compound	space group	system	functional	remark	result
Pt3Al8 intermetallic	C2/m, no. 12	-	ML-r²SCAN	-	shear modulus 66 GPa
PuHBrCl	R3m, no. 160	-	ML-HSE06	-	predicted band gap 3.22 eV
R-3m GeSb2Te4(0001) on P-421m BaSe3(100)	-	-	ML-r2SCAN+rVV10 with HSE06 band edges	-	valence offset (film less substrate) 1.17 eV
a-Si0.65Ta0.35OxNy (N/(N+O) = 0.35)	-	-	an ML model of a learned potential	-	density 4.54 g/cm³
AgBiOSe (001) surface	Pca21, no. 29	from the bulk band edges	ML-r²SCAN	-	ionization potential 5.36 eV
iron(110) deposited on rhenium diboride (10−10)	-	-	ML-r2SCAN+rVV10	this method failed a lab check	work of separation 5.10 J/m²
Pna21 ZnCl2(010) on Cmcm NiB(010)	-	-	ML-r2SCAN+rVV10	this method failed a lab check	work of separation 0.76 J/m²
amorphous Mo73Ta10Ti17 alloy	-	-	ML-r²SCAN	a learned potential made the glass; the modulus is about 15% above a fully relaxed glass's	Young's modulus 142 GPa
Mg3Sc2Mn3VO12 (100) surface	Cm, no. 8	-	ML-r2SCAN+U+rVV10	-	ionization potential 4.45 eV
GaAs0.8125P0.1875/GaAs0.875Sb0.125 on Si0.75Ge0.25(001)	-	-	ML-HSE06 + spin-orbit coupling	this method failed a lab check	hole barrier from the first layer into the second -0.32 eV
rhodium containing dissolved palladium at 600 kelvin	-	-	ML-r²SCAN	-	free energy of segregation to grain boundaries -0.24 eV
Mn4B4O	P-3m1, no. 164	-	ML-r²SCAN	-	predicted band gap 0.00 eV
GST124(0001)/strontium titanate (110) junction	-	-	ML-r2SCAN+rVV10 with HSE06 band edges	-	valence offset (film less substrate) 2.36 eV
Sr3MoO6 (strontium molybdenum oxide)	R-3, no. 148	(21-34) surface plane	ML-r2SCAN+rVV10	-	ionization potential 4.13 eV
SiV–a-HfO2 interface	-	-	ML-r²SCAN	a learned potential made the glass; this method failed a lab check	effective work function 3.98 eV
LaYSc2Zn2Ag3Au2	P-1, no. 2	-	ML-r²SCAN	-	predicted band gap 0.00 eV
amorphous Sb21Ge8Se55Si16	-	-	an ML model of a learned potential	-	density 4.23 g/cm³
Sr4BiTaO8 (strontium bismuth tantalum oxide)	Cmmm, no. 65	-	ML-r²SCAN	-	electron effective mass 0.69 m_e
molybdenum containing dissolved boron at 450 kelvin	-	-	ML-r²SCAN	-	free energy of segregation to grain boundaries -2.97 eV
K4Rb2Sn9S12 (potassium rubidium tin sulfide)	Cm, no. 8	-	ML-r²SCAN	-	hole mass 1.20 m_e
ML MoSSe (Se side down) in contact with rhodium ditelluride	-	-	ML-r2SCAN+rVV10	-	unrelaxed work of separation 0.32 J/m²
Sr3LaAl6W4N17	P21/c	-	ML-r²SCAN	-	hole mass 3.9 m_e
lanthanum oxyfluoride	P4/nmm, no. 129	F_O + O_F antisite pair, charge: 0	ML-r²SCAN	-	energy to exchange two nearby atoms 0.47 eV
platinum(001) deposited on yttrium diboride (10−11)	-	-	ML-r2SCAN+rVV10	this method failed a lab check	work of separation 4.55 J/m²
HfMoC2	R-3m	-	ML-PBEsol	-	bulk modulus 305 GPa
Rb2CaSe2	R-3m	temperature: 300	ML-r2SCAN+rVV10	-	mean lattice thermal conductivity with one isotope of each element at 300 K by the Boltzmann equation in r2SCAN 1.50 W/(m K)
Ta3Au2C2 (tantalum gold carbide)	R-3m, no. 166	-	ML-r²SCAN	-	bulk modulus 222 GPa
a-Si0.51Ti0.42B0.07OxNy (N/(N+O) = 0.5)	-	-	ML-r2SCAN+rVV10	a learned potential made the glass	Young's modulus 140 GPa
B28H20Cl6FeN4	P-1, no. 2	-	ML-r2SCAN+rVV10	-	electron effective mass 19.1 m_e
TiPdCu2 intermetallic	Pmmn, no. 59	(021) surface plane	ML-RPBE	-	adsorption energy of Cl by RPBE -1.74 eV
Ca2Mg2As2O	I4/mmm, no. 139	-	ML-r2SCAN+rVV10	-	shear modulus 56 GPa
Cd3In4Se9 (cadmium indium selenide)	C2, no. 5	-	ML-r2SCAN+rVV10	-	bulk modulus 35.3 GPa